A fitted model's guesses for real and hypothetical materials.

We ran an ML model of a dielectric-dependent hybrid with spin–orbit coupling on the β-AlGaO3/β-AlIn0.25Ga0.75O3 heterojunction on a (010) β-Ga2O3 substrate (remark: this method failed a lab check) and found that its ΔEv (β-AlGaO3 relative to β-AlIn0.25Ga0.75O3) is 0.08 eV.
When the K0.5Ag0.5TaO3/K0.5Ag0.5Ta0.5Nb0.5O3 heterojunction on a (001) LaInO3 substrate is calculated with an ML model of a dielectric-dependent hybrid with spin–orbit coupling (remark: this method failed a lab check), the ΔEv (K0.5Ag0.5TaO3 relative to K0.5Ag0.5Ta0.5Nb0.5O3) is -0.11 eV.
When the NaTa0.25Nb0.75O3/LaAl0.5Sc0.5O3 heterojunction on a (001) Ba0.5Pb0.5TiO3 substrate is calculated with an ML model of a dielectric-dependent hybrid with spin–orbit coupling (remark: this method failed a lab check), the ΔEv (NaTa0.25Nb0.75O3 relative to LaAl0.5Sc0.5O3) is 0.12 eV.
When the La0.5Bi0.5LuO3/BaHf0.75Sn0.25O3 heterojunction on a (001) La0.5Bi0.5LuO3 substrate is calculated with an ML model of a dielectric-dependent hybrid with spin–orbit coupling (remark: this method failed a lab check), the ΔEv (La0.5Bi0.5LuO3 relative to BaHf0.75Sn0.25O3) is 1.20 eV.
When the β-AlGaO3/β-(Al0.375Ga0.625)2O3 heterojunction on a (−201) β-AlIn0.25Ga0.75O3 substrate is calculated with an ML model of a dielectric-dependent hybrid with spin–orbit coupling (remark: this method failed a lab check), the ΔEv (β-AlGaO3 relative to β-Al0.75Ga1.25O3) is -0.08 eV.
We ran an ML model of a dielectric-dependent hybrid with spin–orbit coupling on PbZr0.75Ti0.25O3/Sr0.5Pb0.5ZrO3 on YLuO3(001) (remark: this method failed a lab check) and found that its ΔEv (PbZr0.75Ti0.25O3 relative to Sr0.5Pb0.5ZrO3) is -0.02 eV.
We ran an ML model of a dielectric-dependent hybrid with spin–orbit coupling on the PbZr0.25Sn0.75O3/Ba0.5Pb0.5Hf0.75Sn0.25O3 heterojunction on a (001) PbSnO3 substrate (remark: this method failed a lab check) and found that its ΔEv (PbZr0.25Sn0.75O3 relative to Ba0.5Pb0.5Hf0.75Sn0.25O3) is 0.27 eV.
When the SrZr0.25Sn0.75O3/Ba0.5Pb0.5HfO3 heterojunction on a (001) KTaO3 substrate is calculated with an ML model of a dielectric-dependent hybrid with spin–orbit coupling (remark: this method failed a lab check), the ΔEv (SrZr0.25Sn0.75O3 relative to Ba0.5Pb0.5HfO3) is -1.15 eV.
When the PbZr0.25Ti0.75O3/Ba0.5Sr0.5TiO3 heterojunction on a (001) LaInO3 substrate is calculated with an ML model of a dielectric-dependent hybrid with spin–orbit coupling (remark: this method failed a lab check), the ΔEv (PbZr0.25Ti0.75O3 relative to Ba0.5Sr0.5TiO3) is 0.50 eV.
We ran an ML model of a dielectric-dependent hybrid with spin–orbit coupling on the Ba0.5Pb0.5TiO3/Na0.5Ag0.5NbO3 heterojunction on a (001) SrHf0.25Ti0.75O3 substrate (remark: this method failed a lab check) and found that its ΔEv (Ba0.5Pb0.5TiO3 relative to Na0.5Ag0.5NbO3) is 0.29 eV.
We ran an ML model of a dielectric-dependent hybrid with spin–orbit coupling on the β-Al0.75In0.5Ga0.75O3/β-Al0.75In0.25GaO3 heterojunction on a (010) β-Al0.25Ga1.75O3 substrate (remark: this method failed a lab check) and found that its ΔEv (β-Al0.75In0.5Ga0.75O3 relative to β-Al0.75In0.25GaO3) is 0.04 eV.
We ran an ML model of a dielectric-dependent hybrid with spin–orbit coupling on the β-AlIn0.5Ga0.5O3/β-Al0.5In0.5GaO3 heterojunction on a (001) β-Al0.75In0.25GaO3 substrate (remark: this method failed a lab check) and found that its ΔEv (β-AlIn0.5Ga0.5O3 relative to β-Al0.5In0.5GaO3) is -0.21 eV.
We ran an ML model of a dielectric-dependent hybrid with spin–orbit coupling on the β-Ga2O3/β-Al1.25In0.5Ga0.25O3 heterojunction on a (001) β-Al0.75In0.5Ga0.75O3 substrate (remark: this method failed a lab check) and found that its ΔEv (β-Ga2O3 relative to β-Al1.25In0.5Ga0.25O3) is 0.21 eV.
When the PbSnO3/Ba0.5Sr0.5TiO3 heterojunction on a (001) NdScO3 substrate is calculated with an ML model of a dielectric-dependent hybrid with spin–orbit coupling (remark: this method failed a lab check), the ΔEv (PbSnO3 relative to Ba0.5Sr0.5TiO3) is 0.22 eV.
When the Ba0.5Sr0.5ZrO3/La0.5Y0.5LuO3 heterojunction on a (001) PrScO3 substrate is calculated with an ML model of a dielectric-dependent hybrid with spin–orbit coupling (remark: this method failed a lab check), the ΔEv (Ba0.5Sr0.5ZrO3 relative to La0.5Y0.5LuO3) is -1.01 eV.
We ran an ML model of a dielectric-dependent hybrid with spin–orbit coupling on the KNbO3/La0.5Y0.5Al0.5Sc0.5O3 heterojunction on a (001) Ba0.5Pb0.5Hf0.5Ti0.5O3 substrate (remark: this method failed a lab check) and found that its ΔEv (KNbO3 relative to La0.5Y0.5Al0.5Sc0.5O3) is 0.32 eV.